ML estimates for real and hypothetical materials

Formula  Functional  Remark  Formation energy [eV/atom]
amorphous Si96Ti4 oxide  ML-DFT-r2SCAN  a learned potential made the glass  -2.9